At the ML-HSE06+SOC level, the interface of In0.875Ga0.125As with Al0.3125Ga0.6875Sb (substrate: GaSb(001)) (remark: this method failed a lab check) shows a barrier height for holes going from In0.875Ga0.125As to Al0.3125Ga0.6875Sb of -0.41 eV.
According to an ML model of a dielectric-dependent hybrid+SOC, the interface of SrGeO3 with La0.5Bi0.5AlO3 (substrate: LSAT(001)) (remark: this method failed a lab check) has a barrier height for holes going from SrGeO3 to La0.5Bi0.5AlO3 of -0.21 eV.
According to an ML model of the study of a defect (r2SCAN, against HSE06's band edges), a Zn interstitial in strontium gallium oxide (Sr3Ga2O6) [I4/mmm] (remark: further charges may be stable) has a defect formation energy at mid-gap under the most favorable growth conditions of 1.26 eV.
According to ML-r²SCAN, the (10-11) facet of intermetallic ZrCo2 [P6_3/mmc] has an E_vac − E_F of 3.61 eV.
At the ML-r2SCAN+rVV10 with HSE06 band edges level, tetragonal NbPd3 (001) deposited on rock-salt MgO (100), fit 2 (remark: this method failed a lab check) shows a Schottky barrier Φ_n of 2.56 eV.
At the ML-r2SCAN+rVV10 with HSE06 band edges level, rutile-type SnO2 (101) with a Na (110) overlayer shows a Schottky barrier Φ_n of -0.51 eV.
At the ML-r²SCAN level, a neutral B-site vacancy in scandium aluminum boride (Sc4AlB6) [Cmmm] (B-rich) shows an energy of formation of 2.51 eV.
According to ML-r²SCAN, Nb6BeMg2CaSeO15 [P1] has a compression modulus of 134 GPa.
According to ML-r²SCAN, the (101) surface of KIn3O5 [Pnma] has an E_vac − E_VBM of 4.81 eV.
According to ML-r2SCAN+rVV10, chromium lithium bismuth chloride (CrLiBiCl6) [I422] has a hole effective mass of 14.1 m_0.
At the ML-r2SCAN+rVV10 with HSE06 band edges level, a marcasite-type OsSb2 (101)/rhombohedral RbDyS2 (0001) junction (remark: 4f levels left out) shows a barrier height for holes going from OsSb2 to RbDyS2 of -0.18 eV.
At the ML-HSE06 level, N on O's site in SbB7O12 [P1] (remark: further charges may be stable) shows a (0/-) acceptor level above the valence band of 1.92 eV.
At the ML-r²SCAN level, a neutral N vacancy in ZrNb3N4 [Pm-3m] (N-rich) shows an energy of formation of 0.89 eV.
According to ML-r2SCAN+rVV10, Fr2TcI4Br2 [P212121] has a hole effective mass of 2.44 m_0.
According to ML-r²SCAN, PdSn2Ni3GaSr [P2_1/m] has an estimated band gap of 0.00 eV.
According to ML-r²SCAN, VIr6Ru [Pm] has a compression modulus of 357 GPa.